Estimates, from a fitted model

Columns: ML-estimated thermal conductivity κ [W/(m K)]; ML-estimated linear thermal expansion coefficient [ppm/K]
Cs3Bi2Br6Cl3 (#164) is 0.225 35.1
CaMg(SnO3)2 is 5.4 9.1
Cd0.08Zn0.92Te (cadmium zinc telluride) is 5.3 8.2
BP0.92As0.08 (#216) is 175 3.2
Cd8Sn3Ge is 22.6 21.9
GdMg2O2 is 8.7 12.7
Li2GdLuF8 (lithium gadolinium lutetium fluoride) is 3.58 13.3
EuRh4As12 (europium rhodium arsenide) is 3.66 9.2
AgLuS2 (silver lutetium sulfide) (#166) is 1.38 11.4
Ho(InS2)3 is 1.20 12.1
Ba3Nb2Cl16 is 0.71 25.3
Ca3GaSb3 is 1.48 15.3
CuBiSBr2 is 0.73 18.0
Ag2In2Te3S is 0.70 7.3
Be0.24Cd0.76Te (beryllium cadmium telluride) is 2.08 7.0
NaGa3Se5 (sodium gallium selenide) is 1.41 13.0